| Compound | Space group | Functional | Remark | Result |
|---|---|---|---|---|
| β-(Al₀.₆₂₅Ga₀.₃₇₅)₂O₃/β-(In₀.₁₂₅Ga₀.₈₇₅)₂O₃ heterojunction grown on β-Al₀.₂₅Ga₁.₇₅O₃(2̄01) | - | an ML model of a dielectric-dependent hybrid + SOC | this method failed a lab check | electron barrier from the first layer into the second -1.13 eV |
| TlCu₄Ti₄ | I4/mmm | ML-r²SCAN | - | energy of formation -0.04 eV/atom |
| Pb₂In₄SeS | P4₂/mmc | ML-r2SCAN+rVV10 | without LO-TO splitting | top optical phonon 201 cm-1 |
| Si₂TcNi₅As₂P₂ | P4/mmm | ML-r²SCAN | - | phonon-limited resistivity at 300 K 22.6 μΩ cm |
| amorphous GeO2 on AlGaAs2 | - | ML-r2SCAN with hybrid band edges | a learned potential made the glass; this method failed a lab check | electron barrier 0.19 eV |
| vanadium(110) on a scheelite-structured YLF(101) substrate | - | ML-r2SCAN+rVV10 with HSE06 band edges | - | electron barrier 3.41 eV |
| glassy Ni₈₀Y₁₆B₄ | - | ML-r²SCAN | a learned potential made the glass | density 7.84 g/cm³ |
| amorphous Ti53Hf29Ta18 oxide | - | ML-r2SCAN+rVV10 | a learned potential made the glass | Young's modulus 122 GPa |